CrZr (P6/mmm), neutral Cr vacancy, Cr-rich by ML-r2SCAN → formation energy E_f 1.46 eV